Neural-network predictions for possibly hypothetical materials (not simulated directly)

ML-r²SCAN+U shifted to the HSE06 gap run on manganese magnesium iron oxide MnMg30FeO32 [P4/mmm, no. 123] finished: n at 589 nm = 1.7
ML-r²SCAN+U shifted to the HSE06 gap run on NiCr3(OH)6F2 [R-3m, no. 166] finished: birefringence at a wavelength of 589 nm = 0.04